Values estimated by a neural network for real and hypothetical materials (not simulated directly)

compound	symmetry	system	functional	remark	result
CaPuLiTeSe2	No. 63	tellurium-site vacancy (V_{Te}), optimal growth conditions for forming the defect	ML-r²SCAN+rVV10 with HSE06 band edges	further charges may be stable	formation energy (EF = Eg/2) 1.63 eV
KInCl2F2	Cm	-	ML-r²SCAN+rVV10	-	effective mass of electrons 0.58 m₀
β-AlIn0.5Ga0.5O3/β-Al0.5In0.25Ga1.25O3 heterostructure, pseudomorphic on β-AlIn0.5Ga0.5O3(010)	-	-	an ML model of a dielectric-dependent hybrid + spin-orbit coupling	this method failed a lab check	valence band offset Ev(β-AlIn0.5Ga0.5O3) − Ev(β-Al0.5In0.25Ga1.25O3) -0.18 eV
GeAsSe(001) on cubic carbon(100)	-	-	ML-r²SCAN+rVV10 with HSE06 band edges	-	valence band offset Ev(GeAsSe) − Ev(C) 0.16 eV
aluminum arsenide (110)/sodium pentasulfide (110)	-	-	ML-r²SCAN+rVV10	this method failed a lab check	W_sep 0.54 J m-2
non-crystalline (In2O3)0.287(SnO2)0.529(Ga2O3)0.184	-	-	ML-r²SCAN+rVV10	a learned potential made the glass	Young's modulus E 119 GPa
Ru2B3/6H-SiC(0001) interface	-	-	ML-r2SCAN meta-GGA	-	interface energy 1.23 J m-2
Li4Ga2S5	No. 2	-	ML-r²SCAN+rVV10	-	effective mass of electrons 0.59 m₀